| Crystal | Space group | Case | Theory | Remark | Result |
|---|---|---|---|---|---|
| Cl2IMgMn2O6Sb3 | P-1 | - | ML-HSE06 | - | electronic contribution to the dielectric constant 4.2 |
| Zn4La6O12Te | I-43m | - | ML-r2SCAN | - | average lattice thermal conductivity κ_L at 300 K without isotope scattering (Boltzmann transport equation, r2SCAN) 2.3 W/mK |
| yttrium sulfide (Y2S3) | Pnma | - | ML-r2SCAN | without LO-TO splitting | maximum zone-center phonon frequency (no LO-TO splitting) 348 1/cm |
| Fe3O6S6Tm2Y3 | P4mm | - | ML-r2SCAN | - | G-modulus 50 GPa |
| ZnS0.9375Te0.0625/In0.125Al0.875P heterojunction on a (001) GaAs substrate | - | - | ML-HSE06 + SOC | this method failed a lab check | CBO (In0.125Al0.875P − ZnS0.9375Te0.0625) -0.2 eV |
| Sc2Cr2Ge2C | I4/mmm | - | ML-r2SCAN | - | G-modulus 74 GPa |
| SiO2/HfO2 (amorphous, oxide dipole layer with Zr/Th = 75/25) | - | - | ML-r2SCAN | a learned potential made the glass; this method failed a lab check; the HfO2 is largely crystalline | Vth change -0.18 V |
| LiLuS2 | R-3m | - | ML-r2SCAN | without LO-TO splitting | maximum zone-center phonon frequency (no LO-TO splitting) 318 1/cm |
| Fm-3m Pt(111) on P21/c Ba2TiO4(10-1) | - | - | ML-r²SCAN+rVV10 | this method failed a lab check | ideal work of separation 1.2 J m-2 |
| BiNbO5 | P1 | - | ML-r2SCAN | - | incompressibility 89 GPa |
| Ca5GeO7 | C2/m | - | ML-r²SCAN+U | - | incompressibility 116 GPa |
| Y(0001) on a Ca-terminated CaZrO3(010) substrate | - | - | ML-r²SCAN+rVV10 | this method failed a lab check | ideal work of separation 1.6 J m-2 |
| HfO4Zn2 | Pbam | - | ML-r2SCAN | - | average lattice thermal conductivity κ_L at 300 K without isotope scattering (Boltzmann transport equation, r2SCAN) 4 W/mK |
| BeGeAs2 | I-42d | - | ML-r²SCANh | - | electronic contribution to the dielectric constant 10 |
| NbCu2Si2W | P6422 | (11-22) surface | ML-r2SCAN | - | surface energy σ 2.0 J m-2 |
| amorphous Sb80Al15Y5 oxynitride with 36% N | - | - | an ML model of a learned potential | - | density (d) 5.1 g/cm³ |
| monolayer PtS2 on an Y(10-10) electrode | - | - | ML-r²SCAN+rVV10 | - | unrelaxed work of separation W_sep 5.8 J m-2 |
| non-crystalline (La2O3)0.333(SiO2)0.507(TiO2)0.16 | - | - | ML-HSE06 | a learned potential made the glass | predicted band gap (tail states included) 5.0 eV |
| non-crystalline In15Te42S43 | - | - | ML-r²SCAN+rVV10 | a learned potential made the glass | mass per unit volume 4.8 g/cm³ |
| In2MgNi9 | R-3m | - | ML-r2SCAN | - | formation energy -0.1 eV/atom |
| amorphous Ge29Si12S59 | - | - | ML-HSE06 | a learned potential made the glass | predicted band gap excluding tail states 2.8 eV |
| As2Ba2Cu2O | I4/mmm | - | ML-r²SCAN+rVV10 | without LO-TO splitting | maximum zone-center phonon frequency (no LO-TO splitting) 328 1/cm |
| BeGaGe6Mo9Ta | Fmm2 | - | ML-r2SCAN | - | formation energy -0.2 eV/atom |
| Pm-3m HoTl(100) on R-3m NaHF2(01-12) | - | - | ML-r²SCAN+rVV10 | this method failed a lab check | ideal work of separation 1.1 J m-2 |
| Bi2GeTe4 | R-3m | - | ML-r2SCAN | - | formation energy -0.2 eV/atom |
| Al16Pd9Sr2 | Immm | - | ML-r2SCAN | - | G-modulus 58 GPa |
| LiAlBr4 | Pnma | (010) surface, from the bulk band edges | ML-r²SCAN+rVV10 | - | ionization potential (IP) 7.7 eV |
| Eu9Ga2O19Si3 | R-3 | - | ML-r2SCAN | - | plasma frequency 0.4 eV |
| Ag3K3N2 | R-3m | phosphorus atom occupying a nitrogen lattice site, in the growth that favours it most | ML-r²SCAN+rVV10 with HSE06 band edges | further charges may be stable | ΔH_f (E_F = E_VBM + E_g/2) 2.1 eV |
| CLa12O20 (02-21) | R3 | - | ML-r2SCAN | - | surface energy σ 0.9 J m-2 |
| barium nickel fluoride (BaNiF4) | I4_1/amd | - | ML-r²SCAN, quasi-harmonic to first order | - | r²SCAN orientation-averaged coefficient of linear thermal expansion at 300 K 15 ×10⁻⁶ K⁻¹ |
| HfO4Sn | P2_12_12 | - | ML-r²SCAN+rVV10 | - | formation energy -2.9 eV/atom |